Q: What does ML-r²SCAN+rVV10 and PBEsol+U give for MnScS2Br [C2/m]?
A: The high-frequency relative permittivity is 6.88.

Task: estimate the ML-r2SCAN meta-GGA result for CsCuPTeSe₂ [P2₁/c].
Answer: ε_elec from r2SCAN 5.96

Q: What does ML-r2SCAN meta-GGA give for ordered Na₅.₅Li₁₆.₅CdP₈ [P1̄]?
A: The high-frequency relative permittivity is 6.20.

Task: estimate the ML-r²SCAN+U and HSE06 result for Sr₂Sc₂TaV₂O₁₁ [P4₂/mcm].
Answer: high-frequency relative permittivity 5.22